Estimates, from a fitted model

# ML-estimated average atomic volume [Å^3]; ML-estimated Debye temperature [kelvin]; ML-estimated bulk modulus K [GPa]
CeNiB₅O₁₀: 9.01 721 170
CoSc(EuO₃)₂: 11.81 434 170
CdC₇I₃: 24.0 156 15
CdInCl₄: 27.3 163 20
NaTi₃P₃O₁₆: 12.75 569 80
Y₂Ru₃Si₂: 17.45 343 150
Ce2B3F: 14.49 431 120
Er2Pd2In: 21.2 214 90